# Neural-network predictions for real and hypothetical materials (not first-principles results)

With ML-r²SCAN+rVV10, we obtain for Li3PO4 (110) (lithiophosphate type) with a Nb (110) overlayer (remark: this method failed a lab check) a work of separation of 0.67 J/m².